According to ML-r2SCAN+rVV10, Y6SnGe2Te3 (#12) has an estimated band gap of 0.00 eV.
According to ML-r2SCAN, the (0 0 1) surface plane of intermetallic CaAg2In2 (#129) has a surface energy of 0.80 J/m².